Surrogate-model predictions

Within ML-predicted HSE06, the nearest-neighbour pair of Hf substituting for Ga and one Ni atom in an interstitial position in wurtzite GaN is found to have a neutral-state association energy of 0.15 eV. Within estimated HSE06, La on Hf's site next to interstitial O in m-HfO2 is found to have a binding energy (positive if they attract) (between neutral defects) of 1.09 eV. Within estimated HSE06, the Ba_Ga-Mo_Ga complex in beta-Ga2O3 (space group C2/m) is found to have a binding energy (positive if they attract) (Ba_Ga(-1) + Mo_Ga(+3) → Ba_Ga–Mo_Ga(+2)) of 1.29 eV. Li substituting for Si paired with an extra, interstitial Be atom in α-quartz SiO2 was studied in ML-estimated HSE06, where its neutral-state association energy equals 8.92 eV. The 1NN complex of one Cu atom in an interstitial position with an empty O lattice site in α-Al2O3 (space group R-3c) was studied in ML-HSE06, where its stabilization energy of the pair in v_O(-2) + Cu_i(-1) → v_O–Cu_i(-3) equals 2.46 eV. A complex of Cl on the C site and P on the Si site in 3C-SiC (space group F-43m) was studied in estimated HSE06, where its energy gain upon Cl_C(+1) + P_Si(+1) → Cl_C–P_Si(+2) equals 0.6 eV. Within estimated HSE06, the Pd_Si-Na_i complex in silicon is found to have a Fermi-level-dependent binding energy at the conduction band's bottom of 0.78 eV. Within ML-predicted HSE06, the Al_N-N_i pair in 2H-AlN is found to have a binding energy for Al_N(+2) + N_i(+1) → Al_N–N_i(+3) of 4.88 eV.